P4/nmm BaHfN2(001) on F-43m InP(100), fit 2
functional: ML-r2SCAN+rVV10 with HSE06 band edges
valence band discontinuity ΔE_v (positive if higher in BaHfN2): 0.04 eV

Se68Ge17Sb15 glass
functional: ML-r2SCAN+D3
remark: a learned potential made the glass
formation energy: -0.16 eV per atom

monoclinic Ca5MgCd4O10 (C2/m)
functional: ML-r2SCAN+rVV10
electron band mass: 0.35 mₑ

NbCuO2 (C2/c)
functional: ML-r²SCAN
optical dielectric constant calculated with r2SCAN: 10.1

Bi3Ta/a-HfSiO4 stack
functional: ML-r²SCAN
remark: a learned potential made the glass
unrelaxed W_sep: 0.14 J m⁻²

monoclinic Cu2MgPt2S5 (C2)
functional: ML-HSE06
E_f: -0.65 eV per atom

Ca2Ti5Os2W2 (Cmcm), (010) surface
functional: ML-r²SCAN
γ_surf: 0.55 J m⁻²

monoclinic FeSb3(PO4)4 (Pm)
functional: ML-r2SCAN+U and HSE06
total (electronic + ionic) dielectric constant: 14.2

monoclinic Ho2V2C3 (C2/m)
functional: ML-r2SCAN, quasi-harmonic to first order
r2SCAN-calculated average linear thermal expansivity at T = 300 K: 6.2 ppm/K

orthorhombic Ag3TaTe2Se2(110) surface (Cmm2)
functional: ML-r2SCAN+rVV10
γ_surf: 0.43 J m⁻²

P42/nmc HfO2(100) on C2/m In2Ge2O7(110)
functional: ML-r2SCAN+rVV10 with HSE06 band edges
valence band discontinuity ΔE_v (positive if higher in HfO2): 0.49 eV

V5Si3/GaN (0001) interface
functional: ML-r2SCAN with HSE06 band edges
remark: this method failed a lab check
Schottky barrier height for electrons: 0.76 eV

MgIr2/Si (110) interface
functional: ML-r2SCAN with HSE06 band edges
remark: this method failed a lab check
Schottky barrier height for electrons: 0.61 eV

Heusler ScPt2Sn, Sn–Sc antisite pair, charge: 0
functional: ML-r²SCAN
close anti-site pair energy: 1.04 eV

amorphous Hf0.7Al0.3O1.35N0.34 on SiGe
functional: ML-r2SCAN with hybrid band edges
remark: a learned potential made the glass; this method failed a lab check
electron barrier height: 1.68 eV

rhombohedral Si2TiN2 (R-3m)
functional: ML-PBEsol with spin–orbit coupling
ρ(300 K): 22.0 uOhm cm

crystalline HfNbN2/a-ZrO2 stack
functional: ML-r²SCAN
remark: a learned potential made the glass; this method failed a lab check
effective workfunction Φ_eff: 3.82 eV

Al (111)/monolayer α-In2Se3 (tetrahedral In down) junction
functional: ML-r2SCAN+rVV10 with HSE06 band edges
remark: this method failed a lab check
Schottky barrier height for electrons: 0.22 eV

rhombohedral CoHf(BO3)2 (R-3)
functional: ML-HSE06
estimated energy gap: 4.81 eV

a-B2Be2O5/monolayer MoS2 interface
functional: ML-r2SCAN with hybrid band edges
remark: a learned potential made the glass; this method failed a lab check
electron barrier height: 3.56 eV

orthorhombic InBrF2 (C222_1)
functional: ML-HSE06
estimated energy gap: 3.11 eV

Pd12Ga3Sb (P4/mmm)
functional: ML-r²SCAN
estimated energy gap: 0.00 eV

hexagonal W9Cu10Ge8 (P6_3/mmc)
functional: ML-r²SCAN
estimated energy gap: 0.00 eV

Be in Ti at 600 K
functional: ML-r²SCAN
ΔG_seg at grain boundaries: -0.38 eV